## Ta3NbZn8 (space group P3m1)
ML-r2SCAN results
formation energy: -0.17 eV/atom

## V$_{3}$Cu$_{4}$ (space group Cmmm)
ML-r2SCAN results
formation energy: 0.04 eV/atom

## SrScTiN$_{3}$ (space group P6$_{3}$mc)
ML-r2SCAN results
formation energy: -1.69 eV/atom

## LaFe10Ag2Pd (space group P4/mmm)
ML-r2SCAN results
formation energy: 0.08 eV/atom